Approximate values from a learned model for known or invented materials

ML-DFT (r2SCAN) run on tetragonal SrPd4InSb2 [P4/mmm] finished: bulk resistivity times mean free path along the axis where the product is largest = 23 ×10⁻¹⁶ Ω m²
ML-DFT (r2SCAN) run on Mg8ZnGa7Pt16 [Cm] finished: bulk resistivity times mean free path along the axis where the product is largest = 28 ×10⁻¹⁶ Ω m²
ML-r2SCAN+U run on Zn3Mn2CrO9 [P-3m1] finished: bulk resistivity times mean free path along the axis where the product is largest = 126 ×10⁻¹⁶ Ω m²
ML-DFT (r2SCAN) run on CaPdAl [R32] finished: bulk resistivity times mean free path along the axis where the product is largest = 25 ×10⁻¹⁶ Ω m²
ML-DFT (r2SCAN) run on tetragonal HfCu2Pd9 [P4/mmm] finished: bulk resistivity times mean free path along the axis where the product is largest = 15 ×10⁻¹⁶ Ω m²
ML-DFT (r2SCAN) run on trigonal Sr2Ca11Zn8Co9Pd2 [P3m1] finished: bulk resistivity times mean free path along the axis where the product is largest = 61 ×10⁻¹⁶ Ω m²
ML-DFT (r2SCAN) run on orthorhombic Mg5In3 [Cmmm] finished: bulk resistivity times mean free path along the axis where the product is largest = 12 ×10⁻¹⁶ Ω m²
ML-DFT (r2SCAN) run on orthorhombic BaZnCrIn3 [Pmma] finished: bulk resistivity times mean free path along the axis where the product is largest = 54 ×10⁻¹⁶ Ω m²
ML-DFT (r2SCAN) run on Y4Zn3Si8Ru9Pt2 [R-3m] finished: bulk resistivity times mean free path along the axis where the product is largest = 52 ×10⁻¹⁶ Ω m²
ML-DFT (r2SCAN) run on Cu3Si [I4/mmm] finished: bulk resistivity times mean free path along the axis where the product is largest = 9 ×10⁻¹⁶ Ω m²
ML-DFT (r2SCAN) run on rhombohedral Ti5Ga2C3 [R-3m] finished: bulk resistivity times mean free path along the axis where the product is largest = 83 ×10⁻¹⁶ Ω m²
ML-DFT (r2SCAN) run on tetragonal Mn5CoAl2 [I4/mmm] finished: bulk resistivity times mean free path along the axis where the product is largest = 26 ×10⁻¹⁶ Ω m²